Approximate values from a learned model for known or invented materials (not simulated directly).

single-layer ZrS2 on a Ni(111) electrode / ML-r2SCAN+rVV10 / work per unit area to rigidly separate the interface 1.60 J/m2
single-layer Bi2Se3 on a Ru(0001) electrode / ML-r2SCAN+rVV10 / work per unit area to rigidly separate the interface 2.11 J/m2
monolayer ZrS3 on ZrSiSe / ML-r2SCAN+rVV10 / work per unit area to rigidly separate the interface 0.30 J/m2
monolayer WSSe (S side down) on Zn(0001) / ML-r2SCAN+rVV10 / work per unit area to rigidly separate the interface 0.45 J/m2